CeMgNa<sub>2</sub>O<sub>12</sub>P<sub>2</sub>S (Cc) by ML-PBE0 (remark: without LO-TO splitting) → maximum zone-center phonon frequency (no LO-TO splitting) 1292 cm^-1
La24O33(PO4)2 (P222) by ML-r2SCAN (remark: without LO-TO splitting) → maximum zone-center phonon frequency (no LO-TO splitting) 859 cm^-1
AuCuIn<sub>2</sub>Se<sub>2</sub>Te<sub>2</sub> (P-1) by ML-r2SCAN+rVV10 (remark: without LO-TO splitting) → maximum zone-center phonon frequency (no LO-TO splitting) 204 cm^-1
F<sub>2</sub>MoO<sub>4</sub>Ti (Pc) by ML-r2SCAN+rVV10 (remark: without LO-TO splitting) → maximum zone-center phonon frequency (no LO-TO splitting) 1020 cm^-1